| formula | space group | system | theory | remark | result |
|---|---|---|---|---|---|
| amorphous SiO₂–B₂O₃–Al₂O₃ (71 mol% SiO₂, 19.4 mol% B₂O₃, 9.7 mol% Al₂O₃) | - | - | ML-r²SCAN with HSE06's shift | a learned potential made the glass; this method failed a lab check | predicted Eg (Tauc) 7.50 eV |
| S₂Sc₄Te | R3̄m | - | ML-HSE | - | predicted E_gap 0.00 eV |
| Bi₂CoMnO₆ | P2₁/c | Pdᵢ | an ML model of the study of a defect (r²SCAN, against HSE06's band edges) | further charges may be stable | defect formation energy at mid-gap under the most favorable growth conditions 3.39 eV |
| Cu3Se2 on GaN(0001) | - | - | ML-r²SCAN | - | interface energy E_int 1.38 J/m2 |
| amorphous Te86Pb14 oxide | - | - | ML-r²SCAN | a learned potential made the glass | dielectric constant κ (static) 24.1 |
| Nb3Mo4 | R-3 | (11-20) surface | ML-r²SCAN | - | WF 4.42 eV |
| Al₇Ir₁₄Mo₇NbV₂ | Cmmm | - | ML-r²SCAN | - | plasma frequency ωp 3.91 eV |
| Pd₄SeW₅(061) slab | C222₁ | - | ML-r²SCAN | - | WF 4.61 eV |